Formula & Symmetry & Case & Method & Remark & Result \\
\hline
ZrWO$_2$N$_2$ & P2$_1$, monoclinic & - & ML-r2SCAN & without LO-TO splitting & highest phonon wavenumber at q = 0 (without LO–TO splitting) 906 cm-1 \\
SiB$_2$S$_3$ & R$\bar{3}$, rhombohedral & (0001)-oriented surface & ML-LDA & - & surface energy 0.11 J/m^2 \\
Hf$_{30.1}$Al$_{2.7}$Si$_1$O$_{66.2}$ glass & - & - & ML-r²SCAN+rVV10 & a learned potential made the glass & formation energy per atom -3.68 eV atom⁻¹ \\
glassy tungsten-zirconium-silicon-boron (50 at.% W, 25 at.% Zr, 9 at.% Si and 16 at.% B) & - & - & ML-r2SCAN & a learned potential made the glass & volumetric mass density 12.35 g/cm3 \\
Sr$_3$Sc$_4$Fe$_3$Cu$_{11}$As$_{16}$ & I$\bar{4}$m2, tetragonal & (100)-oriented surface & ML-r2SCAN & - & vacuum work function 4.29 eV \\
ZnGa2SnAs4 & I-42m & As vacancy & ML-HSE06 & further charges may be stable & (−/0) charge transition level above the VBM 0.74 eV \\
W$_6$RuC$_7$ & R3m, rhombohedral & - & ML-r2SCAN & - & compression modulus 367 GPa \\
Si$_{0.7}$Zn$_{0.3}$O$_{1.7}$/InGaAs$_2$ & - & - & ML-r²SCAN with hybrid band edges & a learned potential made the glass; this method failed a lab check & electron injection barrier 3.22 eV \\
Ge/Si$_{0.6875}$Ge$_{0.1875}$Sn$_{0.125}$ heterojunction, coherently strained to (001)-oriented Si$_{0.875}$Ge$_{0.125}$ & - & - & ML-HSE06 with spin–orbit coupling & this method failed a lab check & VBO (Ge relative to Si$_{0.6875}$Ge$_{0.1875}$Sn$_{0.125}$) 0.41 eV \\
Ca in Ni at 400 K & - & - & ML-r2SCAN & - & Gibbs energy of GB segregation -1.65 eV \\
ordered Ga$_{0.2}$Al$_{0.8}$As & R3m, rhombohedral & - & ML-r²SCAN+rVV10 & - & electron band mass 0.268 m0 \\
Ba$_2$Sn$_3$Sb$_6$ & Pnma, orthorhombic & - & ML-r²SCAN+rVV10 & - & effective hole mass 0.51 m0 \\
YNiIn$_3$ & I4mm, tetragonal & - & ML-r2SCAN & - & plasma frequency 4.66 eV \\
Si:H glass (65 at.% Si and 35 at.% H, 1.916 g/cm3) & - & - & ML-r²SCAN+rVV10 & a learned potential made the glass & elastic modulus (E) 62 GPa \\
Mn$_2$Fe$_3$F$_{10}$ & C2/m, monoclinic & - & ML-r²SCAN+U & - & G 27.3 GPa \\
ScMg3Ag2 & P63/mmc & (11-20) surface & ML-RPBE & - & ΔE_O (RPBE) -2.57 eV \\